Surrogate-model predictions

crystal, method, remark, work of separation [J/m²]
orthorhombic Ru2Si(001)/cubic TaN(100) junction, ML-estimated r2SCAN+rVV10, -, 3.42
cubic Pd16S7(110)/cubic Na2S(110) junction, ML-estimated r2SCAN+rVV10, this method failed a lab check: work of separation, 1.21
trigonal La2O2S(0001)/tetragonal Ba2HfS4(001) junction, ML-estimated r2SCAN+rVV10, -, 0.68
cubic ZrB12(100)/anti-ThCr2Si2-type Gd2BiO2(101) junction, ML-estimated r2SCAN+rVV10, -, 2.2
AlB2-type YSi2(10-11)/tetragonal CuAu(110) junction, ML-estimated r2SCAN+rVV10, -, 2.44
Co2Si-type Ni2Si(100) with a Tl(0001) overlayer, ML-estimated r2SCAN+rVV10, "this method has passed no lab check, and failed one on pairs that react", 1.73
monoclinic Sr2Ru3O10(10-1)/orthorhombic FeB(001) junction, ML-estimated r2SCAN+rVV10, -, 3.54
TiSi2(001) (C49 type) with a TiAl(101) overlayer, ML-estimated r2SCAN+rVV10, "this method has passed no lab check, and failed one on pairs that react", 3.3
orthorhombic Nb2C(100)/orthorhombic RuSb2(010) junction, ML-estimated r2SCAN+rVV10, this method failed a lab check: work of separation, 2.37
monoclinic Hf2Te(001)/monoclinic SrGa4O7(110) junction, ML-estimated r2SCAN+rVV10, this method failed a lab check: work of separation, 1.54
Fm-3m Pb(111) on P4/mmm FePd(001), ML-estimated r2SCAN+rVV10, -, 2.34
L12 ThRh3(100)/cubic Li2AgSb(100) junction, ML-estimated r2SCAN+rVV10, this method failed a lab check: work of separation, 2.97
L12 ThRh3(100)/CsCl-type HoHg(100) junction, ML-estimated r2SCAN+rVV10, -, 4.29
orthorhombic IrGe(001)/orthorhombic Ni2Ge(100) junction, ML-estimated r2SCAN+rVV10, -, 2.7
V-terminated aluminium diboride-type VB2(0001) with a Pd(111) overlayer, ML-estimated r2SCAN+rVV10, "this method has passed no lab check, and failed one on pairs that react", 5.27
monoclinic In2Ge2O7(110)/cubic Ag2O(110) junction, ML-estimated r2SCAN+rVV10, -, 1.05